Estimates, from a fitted model

Columns: ML-estimated band gap [eV]; ML-estimated Young's modulus [GPa]; ML-estimated Debye temperature [kelvin]; ML-estimated thermal conductivity λ [W/m·K]
BeB2H7.2F0.8 [I41cd, #110]: 7.93 18.7 360 2.81
Tb2GeSe5: 1.34 74 236 0.99
Co6.99Fe2.01S8: 0.52 141 401 4.15
Cs2ZrCu0.2Ag1.8S4: 2.75 37.9 193 0.56
Ga3AgTe5: 1.19 48.9 194 1.42
Ti0.76Zr0.24O2: 3.37 216 617 3.13
Ba0.1Ca1.9ZnWO6: 3.62 166 426 2.17
SbS7Cl6I: 2.24 13.2 147 0.72
CaAg0.75Li0.25As: 0.78 87 276 1.39
NdH3Mo2O9: 3.71 63 326 1.69
KMg2AuO3F2: 3.07 95 351 2.86
ZnFe1.7Al0.3O4: 2.09 189 567 6.4
Rb3Ta2AsSe11: 1.53 24.4 151 0.61
Ga0.85Al0.15P: 2.30 133 445 26.7
CsNa2As: 0.70 21.5 174 0.87
As0.59Te0.41P0.15: 0.84 51 203 1.40
Sn8S11GaAgSe7: 1.62 35.6 193 1.09
C0.91Se1.6S0.4: 2.76 8.5 118 2.83
NaScHgSe3: 1.87 48.1 183 0.76
Sn2MoO5: 2.28 60 270 2.99
ZnGa2SnAs4 [I-42m]: 0.93 97 308 7.6
NaMgP: 1.88 63 432 4.54
ErCd4Nd3O10: 3.46 132 347 1.52
Zn3AlAsO7 [Cm, #8]: 4.45 112 428 3.19
Bi2SI1.92Cl0.08O11: 3.79 52 229 0.87
Cs0.06In0.94SeZn0.006: 1.38 36.8 170 1.79
CdSnSb2: 0.09 48.3 197 3.41
InSb0.02As0.98: 0.37 70 244 14.5
EuZnPS: 1.44 84 283 2.25
Ca3SiAg4Se6S: 1.99 52 213 0.416
Na0.6K0.4F: 10.67 58 408 5.7
Zn2MnSi2O7 [P-421m]: 4.78 99 452 3.08